# Machine-learning estimates for real and hypothetical materials (not calculations)

Fm-3m Rb2O(100) on Fd-3m Si(100) / ML-r²SCAN+rVV10 with HSE06 band edges / valence-band offset (film minus the substrate): -0.30 eV
R-3m Bi2Te2S(0001) on P41212 SiO2(101), fit 2 / ML-r²SCAN+rVV10 with HSE06 band edges / valence-band offset (film minus the substrate): 3.61 eV
Cu2ZnSiS4(010)/GeS(001) / ML-r²SCAN+rVV10 with HSE06 band edges / valence-band offset (film minus the substrate): -0.42 eV
Lu2SiO5(20-1)/Cu2O(110) / ML-r²SCAN+rVV10 with HSE06 band edges / valence-band offset (film minus the substrate): -2.76 eV
GdScO3(110)/As2Te3(001) / ML-r²SCAN+rVV10 with HSE06 band edges (remark: 4f levels left out) / valence-band offset (film minus the substrate): -2.32 eV
RbF(100)/Ba4As2O(001) / ML-r²SCAN+rVV10 with HSE06 band edges / valence-band offset (film minus the substrate): -5.69 eV
CuGaSe2(110)/BaMg2Bi2(0001) / ML-r²SCAN+rVV10 with HSE06 band edges / valence-band offset (film minus the substrate): -0.93 eV
BiFeO3(11-20)/LaSb5O12(10-14) / ML-r²SCAN+rVV10 with HSE06 band edges / valence-band offset (film minus the substrate): 0.89 eV
R-3m KHoS2(10-14) on Fm-3m NaBr(100) / ML-r²SCAN+rVV10 with HSE06 band edges (remark: 4f levels left out) / valence-band offset (film minus the substrate): 1.51 eV
SrZnO2(001)/K2PtS2(011) / ML-r²SCAN+rVV10 with HSE06 band edges / valence-band offset (film minus the substrate): -1.62 eV
BaI2(100)/NaCl(100) / ML-r²SCAN+rVV10 with HSE06 band edges / valence-band offset (film minus the substrate): 1.39 eV
TeO2(100)/Ca3BN3(110) / ML-r²SCAN+rVV10 with HSE06 band edges / valence-band offset (film minus the substrate): -2.55 eV
ThSe2(101)/Na3PaF8(110) / ML-r²SCAN+rVV10 with HSE06 band edges / valence-band offset (film minus the substrate): 4.94 eV
Cu3TaSe4(100)/PtGeSe(010) / ML-r²SCAN+rVV10 with HSE06 band edges / valence-band offset (film minus the substrate): -0.20 eV
BeO(11-20)/PbO2(100) [P42/mnm] / ML-r²SCAN+rVV10 with HSE06 band edges / valence-band offset (film minus the substrate): -0.42 eV
Si(111)/Sr2SnS4(010) / ML-r²SCAN+rVV10 with HSE06 band edges / valence-band offset (film minus the substrate): 1.84 eV
SnSe(100) [Pnma]/BiScO3(010) / ML-r²SCAN+rVV10 with HSE06 band edges / valence-band offset (film minus the substrate): 2.60 eV
hexagonal CdS(11-20)/Cu2O(110) / ML-r²SCAN+rVV10 with HSE06 band edges / valence-band offset (film minus the substrate): -1.03 eV
P4/nmm LaCuOSe(101) on I4/mmm Na2HgO2(001) / ML-r²SCAN+rVV10 with HSE06 band edges / valence-band offset (film minus the substrate): 1.76 eV
CeO2(111)/RbLuO2(10-14) / ML-r²SCAN+rVV10 with HSE06 band edges / valence-band offset (film minus the substrate): -0.82 eV
ZnCr2O4(100)/BaSe3(001) / ML-r²SCAN+rVV10 with HSE06 band edges / valence-band offset (film minus the substrate): -1.11 eV
GeF2(101)/CaZn2P2(0001) / ML-r²SCAN+rVV10 with HSE06 band edges / valence-band offset (film minus the substrate): -2.73 eV
rhombohedral BaTiO3(11-20)/Sr2Si(001) / ML-r²SCAN+rVV10 with HSE06 band edges / valence-band offset (film minus the substrate): -3.46 eV
ThSiO4(100)/CuInTe2(110), coincidence cell 2 / ML-r²SCAN+rVV10 with HSE06 band edges / valence-band offset (film minus the substrate): -3.65 eV